Estimated by a model fitted to DFT

According to ML-predicted r2SCAN+rVV10, Ca(111) on a V-terminated cubic perovskite-type SrVO$_{3}$(001) substrate (remark: this method has passed no lab check, and failed one on pairs that react) has a W$_{sep}$ of 2.66 J m-2.
According to ML-predicted r2SCAN+rVV10, P42/mnm CoF2(100) on F-43m ZnS(100) has a W$_{sep}$ of 1.01 J m-2.
At the ML-predicted r2SCAN+rVV10 level, cubic LaPb$_{3}$(100) on rhombohedral CaMgC$_{2}$O$_{6}$(10$\bar{1}$4) (remark: this method failed a lab check: work of separation) shows a W$_{sep}$ of 0.7 J m-2.
At the ML-predicted r2SCAN+rVV10 level, cubic BaMoO$_{3}$(100) on β′-TaRu(101) shows a W$_{sep}$ of 3.13 J m-2.
According to ML-predicted r2SCAN+rVV10, monoclinic Pt$_{3}$Si(10$\bar{1}$) on L12 NbIr$_{3}$(100) has a W$_{sep}$ of 4.63 J m-2.
According to ML-predicted r2SCAN+rVV10, R-3m Ti5Al2C3(0001) on Cmcm ScGe(111) has a W$_{sep}$ of 3.23 J m-2.
According to ML-predicted r2SCAN+rVV10, Fm-3m ScAs(100) on I-42m Ag2ZnSnS4(001) (remark: this method failed a lab check: work of separation) has a W$_{sep}$ of 1.05 J m-2.
At the ML-predicted r2SCAN+rVV10 level, cubic GaN(110) on cubic Na$_{2}$S(111) shows a W$_{sep}$ of 0.55 J m-2.
At the ML-predicted r2SCAN+rVV10 level, antiperovskite Ti$_{3}$AlN(100) on bcc W(110) shows a W$_{sep}$ of 4.21 J m-2.
At the ML-predicted r2SCAN+rVV10 level, cubic CoSi$_{2}$(110) on tetragonal CrO$_{2}$(100) shows a W$_{sep}$ of 2.66 J m-2.
According to ML-predicted r2SCAN+rVV10, C15 YRh$_{2}$(100) on cubic KMgF$_{3}$(100) (remark: this method failed a lab check: work of separation) has a W$_{sep}$ of 0.91 J m-2.
At the ML-predicted r2SCAN+rVV10 level, hexagonal TiB$_{2}$(10$\bar{1}$2) on tetragonal AcOCl(001) (remark: this method failed a lab check: work of separation) shows a W$_{sep}$ of 0.74 J m-2.
At the ML-predicted r2SCAN+rVV10 level, Sb(0001) on Li2SiO3(100) (lithium metasilicate structure) (remark: this method failed a lab check: a work of adhesion's change between two substrates) shows a W$_{sep}$ of 0.22 J m-2.
At the ML-predicted r2SCAN+rVV10 level, orthorhombic Cu$_{3}$Ge(001) on hexagonal MoC(11$\bar{2}$0) shows a W$_{sep}$ of 3.24 J m-2.
According to ML-predicted r2SCAN+rVV10, orthorhombic PtSi(100) on cubic PbSe(111) (remark: this method failed a lab check: work of separation) has a W$_{sep}$ of 0.95 J m-2.
At the ML-predicted r2SCAN+rVV10 level, tetragonal Zr$_{3}$Te(110) on tetragonal Y$_{2}$BiO$_{2}$(001) shows a W$_{sep}$ of 3.22 J m-2.